## a-SiO2/a-HfO2 heterostructure with a ternary oxide interlayer of 75 cation% Sn and 25 cation% Tm
ML-r²SCAN results
remark: a learned potential made the glass; this method failed a lab check; the HfO2 is largely crystalline
shift in threshold voltage: -0.07 V

## a-SiO2/a-HfO2 heterostructure with a ternary oxide interlayer of 75 cation% B and 25 cation% Ba
ML-r²SCAN results
remark: a learned potential made the glass; this method failed a lab check; the HfO2 is largely crystalline
shift in threshold voltage: -0.68 V